Values estimated by a neural network for possibly hypothetical materials.

1. Ge23SiO48 in C2: ML-r2SCAN electron effective mass 0.5 m₀
2. Sc2Al3Ge5Bi5O25 in C2/c: ML-r2SCAN electron effective mass 1.0 m₀
3. SnTeF6 in I-42d: ML-r²SCAN+U electron effective mass 1.7 m₀
4. Sr2H24Co2Cl22O8 in P6_3: ML-r²SCAN+rVV10 electron effective mass 12 m₀